Estimated by a model fitted to DFT

At the ML-predicted r2SCAN+rVV10 level, the orthorhombic Ru₅Si₃ (010)/cubic NaCl (100) interface (remark: this method failed a lab check: work of separation) shows a work of separation of 0.63 J/m².
According to ML-predicted r2SCAN+rVV10, P63/mmc Hf(10-11) on Fm-3m GeTe(110) (remark: this method failed a lab check: work of separation) has a work of separation of 2.35 J/m².
According to ML-predicted r2SCAN+rVV10, Fm-3m HfO2(111) on Fm-3m Cs2PbCl6(111) has a work of separation of 0.44 J/m².
At the ML-predicted r2SCAN+rVV10 level, Pm-3m CsAu(110) on P-62m SrAs(10-10) shows a work of separation of 0.71 J/m².
According to ML-predicted r2SCAN+rVV10, the tetragonal Sr₂ZnN₂ (001)/cubic MgS (100) interface has a work of separation of 0.91 J/m².
At the ML-predicted r2SCAN+rVV10 level, the B2 PrHg (110)/cubic CoGa (110) interface shows a work of separation of 2.57 J/m².
At the ML-predicted r2SCAN+rVV10 level, the tetragonal Pd₄S (001)/trigonal Sb₂Te (0001) interface shows a work of separation of 2.19 J/m².
At the ML-predicted r2SCAN+rVV10 level, the face-centered cubic Pb (100)/cubic Cu₃Au (100) interface shows a work of separation of 1.96 J/m².
At the ML-predicted r2SCAN+rVV10 level, the CrB-type NiB (111)/face-centered cubic Pt (111) interface shows a work of separation of 4.06 J/m².
At the ML-predicted r2SCAN+rVV10 level, the defect chalcopyrite ZnAl₂Se₄ (100)/hexagonal CuScO₂ (11-20) interface shows a work of separation of 0.48 J/m².
According to ML-predicted r2SCAN+rVV10, the body-centered cubic W (110)/tetragonal CrO₂ (101) interface has a work of separation of 3.53 J/m².
At the ML-predicted r2SCAN+rVV10 level, LaInO₃ (001) covered by Au (001) (remark: this method failed a lab check: a work of adhesion's change between two substrates) shows a work of separation of 1.2 J/m².
At the ML-predicted r2SCAN+rVV10 level, the TaN (10-10) [P-62m]/tetragonal Zr₂Ni (110) interface shows a work of separation of 4.95 J/m².
At the ML-predicted r2SCAN+rVV10 level, the L12 ThRh₃ (100)/β-Co (111) interface shows a work of separation of 4.15 J/m².
According to ML-predicted r2SCAN+rVV10, P4/nmm TaMoN(001) on Pnma TiB(001) has a work of separation of 3.65 J/m².
According to ML-predicted r2SCAN+rVV10, Fm-3m Co2MnAl(110) on Pnma SrTa2O6(001) (remark: this method failed a lab check: work of separation) has a work of separation of 1.31 J/m².
At the ML-predicted r2SCAN+rVV10 level, the monoclinic Ti₈Se₃ (001)/orthorhombic NiSi (011) interface shows a work of separation of 2.94 J/m².
At the ML-predicted r2SCAN+rVV10 level, P4/mbm Ta3B2(111) on Fm-3m Fe3Si(111) shows a work of separation of 4.78 J/m².
At the ML-predicted r2SCAN+rVV10 level, the tetragonal CrO₂ (101)/trigonal SrGeTeO₆ (11-20) interface (remark: this method failed a lab check: work of separation) shows a work of separation of 2.13 J/m².
According to ML-predicted r2SCAN+rVV10, the rhombohedral RbHoO₂ (10-14)/monoclinic Ga₂O₃ (100) interface has a work of separation of 0.89 J/m².
According to ML-predicted r2SCAN+rVV10, the monoclinic Ta₂Se₃ (10-1)/rhombohedral NaErS₂ (0001) interface (remark: this method failed a lab check: work of separation) has a work of separation of 0.26 J/m².
At the ML-predicted r2SCAN+rVV10 level, the orthorhombic Y₃Ge₅ (001)/orthorhombic Cu₃Sn (001) interface shows a work of separation of 1.74 J/m².
According to ML-predicted r2SCAN+rVV10, I4/mmm WSi2(101) on Fm-3m CeO2(110) (remark: this method failed a lab check: work of separation) has a work of separation of 1.59 J/m².
According to ML-predicted r2SCAN+rVV10, the fcc Cu (100)/orthorhombic TiGe₂ (010) interface has a work of separation of 2.52 J/m².